Estimates, from a fitted model

Columns: ML-estimated lowest direct gap [eV]; ML-estimated high-frequency permittivity; ML-estimated band gap [eV]
GaTeI₀.₆Cl₀.₄ (Pnnm): 2.32 6.1 2.2
SrNdCuSe3: 2.18 6.6 2.0
Tl₂Zn₃Te₄: 1.41 9.7 1.4
Cs₂AgBiBr₂.₁₇I₃.₈₃: 2.17 5.3 2.0
SrDyCuSe₂.₈₅S₀.₁₅: 2.23 6.5 2.0
HfMgPbS4N8: 2.78 4.94 2.4
Ba₂In₅AgTe₂S₈: 2.36 6.3 2.0
Al₆S₇: 2.72 6.9 2.5
TlNiF₃: 4.94 3.10 4.3
Li₆NiGa₂Ir₃S₁₃: 1.65 6.9 1.3
HgSb₀.₁N₁.₉: 1.96 6.7 1.9
H₂S₀.₀₆Se₀.₉₄: 3.68 3.53 3.7
Tl₄TiSe₄: 1.47 8.7 1.4
La₀.₂MnPb₀.₈O₃ (R-3c): 1.77 7.6 1.6
Sn₁.₀₁Te₀.₂Se₀.₈: 0.30 28.2 0.54
VGe₄P₄ (P1): 0.82 17.1 0.66